Approximate values from a learned model for materials that may not exist (not first-principles results)

ML-r2SCAN with HSE06 band edges run on tetragonal MgSe₄Zn₃ [I4̄2m], As incorporated on the Se sublattice (As_Se) (remark: further charges may be stable) finished: (0/−1) CTL above the VBM = 0.93 eV
ML-r2SCAN+rVV10 with HSE06 band edges run on trigonal Al₆AsP₅ [P31m], Si incorporated on the P sublattice (Si_P) (remark: further charges may be stable) finished: (0/−1) CTL above the VBM = 0.59 eV
ML-HSE06 run on rhombohedral sodium hexafluoroantimonate(V) [R3̄], native F interstitial (Fᵢ) (remark: further charges may be stable) finished: (0/−1) CTL above the VBM = 3.45 eV
ML-r2SCAN with HSE06 band edges run on pyrochlore indium germanate, N incorporated on the O sublattice (N_O) (remark: further charges may be stable) finished: (0/−1) CTL above the VBM = 1.48 eV
ML-HSE06 run on monoclinic MgSO₄·H₂O [C2/c], Li incorporated on the Mg sublattice (Li_Mg) (remark: further charges may be stable) finished: (0/−1) CTL above the VBM = 0.86 eV
ML-r2SCAN with HSE06 band edges run on rhombohedral La₃O₆Y [R3̄], Cr incorporated on the Y sublattice (Cr_Y) (remark: further charges may be stable) finished: (0/−1) CTL above the VBM = 4.53 eV
ML-HSE06 run on Sr2ScAlO5 [Ima2], Mn on Sc's site (remark: further charges may be stable) finished: (0/−1) CTL above the VBM = 2.57 eV
ML-DD-RSH-CAM run on monoclinic CdCu₂S₃SeSi [Cm], In incorporated on the Cd sublattice (In_Cd) (remark: further charges may be stable) finished: (0/−1) CTL above the VBM = 2.26 eV
ML-DD-RSH-CAM run on monoclinic lanthanum tantalate [P2₁/c], Ta on the La site (Ta_La) (remark: further charges may be stable) finished: (0/−1) CTL above the VBM = 5.62 eV
ML-r2SCAN with HSE06 band edges run on rhombohedral Al₂B₂BaO₇ [R32], Pd incorporated on the Al sublattice (Pd_Al) (remark: further charges may be stable) finished: (0/−1) CTL above the VBM = 3.38 eV
ML-HSE06 run on cubic CsK₂P [Fm3̄m], Cs monovacancy (V_Cs) (remark: further charges may be stable) finished: (0/−1) CTL above the VBM = 0.28 eV
ML-r2SCAN with HSE06 band edges run on triclinic BaO₂₀P₄Sc₆ [P1̄], Ba on the Sc site (Ba_Sc) (remark: further charges may be stable) finished: (0/−1) CTL above the VBM = 1.48 eV
ML-HSE06 run on hexagonal BABF [P6̄2c], In incorporated on the Al sublattice (In_Al) (remark: further charges may be stable) finished: (0/−1) CTL above the VBM = 6.47 eV
ML-r2SCAN+rVV10 with HSE06 band edges run on cubic Cl₂Hg₃Te₂ [I2₁3], As incorporated on the Te sublattice (As_Te) (remark: further charges may be stable) finished: (0/−1) CTL above the VBM = 0.87 eV
ML-r2SCAN+rVV10 with HSE06 band edges run on CoAsP [P21/c], V on As's site (remark: further charges may be stable) finished: (0/−1) CTL above the VBM = 0.32 eV
ML-r2SCAN with HSE06 band edges run on orthorhombic F₅GaZn [C222₁], Ti incorporated on the Zn sublattice (Ti_Zn) (remark: further charges may be stable) finished: (0/−1) CTL above the VBM = 6.76 eV
ML-HSE06 run on Zn2SnO4 [P4122], N on O's site (remark: further charges may be stable) finished: (0/−1) CTL above the VBM = 1.81 eV
ML-r2SCAN+rVV10 with HSE06 band edges run on GaSe2 [P1], As on Se's site (remark: further charges may be stable) finished: (0/−1) CTL above the VBM = 0.71 eV
ML-r2SCAN+rVV10 with HSE06 band edges run on orthorhombic lithium indium selenide [Pna2₁], Mg incorporated on the In sublattice (Mg_In) (remark: further charges may be stable) finished: (0/−1) CTL above the VBM = 0.50 eV
ML-HSE06 run on rhombohedral Cs₂Nd₂SSe₃ [R3̄m], S monovacancy (V_S) (remark: further charges may be stable; 4f levels left out) finished: (0/−1) CTL above the VBM = 2.89 eV
ML-HSE06 run on NaGaGeS4 [I-4], Mg on Ga's site (remark: further charges may be stable) finished: (0/−1) CTL above the VBM = 0.73 eV
ML-HSE06 run on monoclinic HfO₇Se₂Sn [C2], O monovacancy (V_O) (remark: further charges may be stable) finished: (0/−1) CTL above the VBM = 2.67 eV
ML-HSE06 run on tetragonal BaCaTe₄ [P4/nbm], As incorporated on the Te sublattice (As_Te) (remark: further charges may be stable) finished: (0/−1) CTL above the VBM = 0.03 eV
ML-r2SCAN+rVV10 with HSE06 band edges run on monoclinic Li₄NaPa₂RbS₈ [P2/m], Na on the S site (Na_S) (remark: further charges may be stable) finished: (0/−1) CTL above the VBM = 2.59 eV